Surrogate-model predictions

crystal; method; remark; result
Os(0001) on top of Ta-terminated CuAl2-type Ta₂B(001); ML-r2SCAN+rVV10; this method has passed no lab check, and failed one on pairs that react; interfacial cleavage energy 6.03 J/m²
InPO₄(011) with a LiBr(100) overlayer; ML-r2SCAN+rVV10; -; work of separation (WoS) 0.82 J/m²
In(101) on top of FeSi-type RhSi(001); ML-r2SCAN+rVV10; this method has passed no lab check, and failed one on pairs that react; interfacial cleavage energy 1.73 J/m²
Sn(100) on top of fluorite-type ThO₂(111); ML-r2SCAN+rVV10; this method failed a lab check: a work of adhesion's change between two substrates; interfacial cleavage energy 0.47 J/m²
CuCl(110) with a TaO₂(110) overlayer; ML-r2SCAN+rVV10; this method failed a lab check: work of separation; work of separation (WoS) 0.56 J/m²
KBr(100) with a CuPN₂(101) overlayer; ML-r2SCAN+rVV10; -; work of separation (WoS) 0.8 J/m²
CuBSe₂(110) with a Mo₂GaC(0001) overlayer; ML-r2SCAN+rVV10; this method failed a lab check: work of separation; work of separation (WoS) 2.96 J/m²
InSe(0001) [P6₃/mmc] with a cubic CdS(111)A overlayer; ML-r2SCAN+rVV10; -; work of separation (WoS) 0.34 J/m²
P-3m1 Sb2Te(0001) on Pm-3m VRh3(110); ML-r2SCAN+rVV10; -; work of separation (WoS) 2.55 J/m²
RbLaO₂(0001) with a TiO₂(110) [P4₂/mnm] overlayer; ML-r2SCAN+rVV10; -; work of separation (WoS) 0.45 J/m²
GdTaO₄(111̄) with a TiB(001) overlayer; ML-r2SCAN+rVV10; this method failed a lab check: work of separation; work of separation (WoS) 2.02 J/m²
rhombohedral Al₂O₃(011̄2) with a LaPb₃(110) overlayer; ML-r2SCAN+rVV10; this method failed a lab check: work of separation; work of separation (WoS) 0.87 J/m²
TbHg(110) with a TaMoN(001) overlayer; ML-r2SCAN+rVV10; -; work of separation (WoS) 2.08 J/m²
Fm-3m RbCl(100) on C2/m Sc2Si2O7(010); ML-r2SCAN+rVV10; -; work of separation (WoS) 0.8 J/m²
Ac(111) with an AuSn₄(110) overlayer; ML-r2SCAN+rVV10; -; work of separation (WoS) 1.99 J/m²
Fm-3m ErAs(100) on Fm-3m K2SiF6(111); ML-r2SCAN+rVV10; this method failed a lab check: work of separation; work of separation (WoS) 0.43 J/m²
V(110) on Ti-ended Ti5Si3(0001) (Mn5Si3 structure); ML-r2SCAN+rVV10; this method has passed no lab check, and failed one on pairs that react; interfacial cleavage energy 3.89 J/m²
Sm(0001) with a Pt₃Ge(101) overlayer; ML-r2SCAN+rVV10; -; work of separation (WoS) 3.9 J/m²
Fm-3m ScS(100) on I4/mmm ZrH2(101); ML-r2SCAN+rVV10; -; work of separation (WoS) 0.94 J/m²
A15 W(110) with a CuAl(112̄) overlayer; ML-r2SCAN+rVV10; -; work of separation (WoS) 4.45 J/m²
β-Co(100) with a Ta₂C(0001) overlayer; ML-r2SCAN+rVV10; -; work of separation (WoS) 5.28 J/m²
Y(0001) on top of GeO₂(100) (rutile type); ML-r2SCAN+rVV10; this method failed a lab check: a work of adhesion's change between two substrates; interfacial cleavage energy 4.52 J/m²
Cmcm YSi(111) on Pmn21 WTe2(001); ML-r2SCAN+rVV10; -; work of separation (WoS) 0.76 J/m²
TlF(100) with a W₂B(101) overlayer; ML-r2SCAN+rVV10; this method failed a lab check: work of separation; work of separation (WoS) 0.95 J/m²